{"compound": "ZnGa3Al3", "space_group": "P63/m, #176", "method": "ML-DFT (r2SCAN)", "imaginary part of the interband dielectric function at 5 eV": 0.88}
{"compound": "Ti4Co2Ge4PdAu7", "space_group": "C2/m, #12", "method": "ML-DFT (r2SCAN)", "imaginary part of the interband dielectric function at 5 eV": 8.24}
{"compound": "Ca12Zr3HgPd16", "space_group": "R3m, #160", "method": "ML-DFT (r2SCAN)", "imaginary part of the interband dielectric function at 5 eV": 5.76}
{"compound": "CaSrCo2Ge2", "space_group": "P-3m1", "method": "ML-DFT (r2SCAN)", "imaginary part of the interband dielectric function at 5 eV": 5.45}
{"compound": "Sr2PtGa4Ge2", "space_group": "I4/mmm, #139", "method": "ML-DFT (r2SCAN)", "imaginary part of the interband dielectric function at 5 eV": 7.05}
{"compound": "SrTi2Cu2", "space_group": "I4/mmm", "method": "ML-DFT (r2SCAN)", "imaginary part of the interband dielectric function at 5 eV": 5.91}
{"compound": "Mg3Ir2Pt", "space_group": "Cmmm", "method": "ML-DFT (r2SCAN)", "imaginary part of the interband dielectric function at 5 eV": 5.56}
{"compound": "La3Y3Si8Pt4Rh4", "space_group": "Immm, #71", "method": "ML-DFT (r2SCAN)", "imaginary part of the interband dielectric function at 5 eV": 8.49}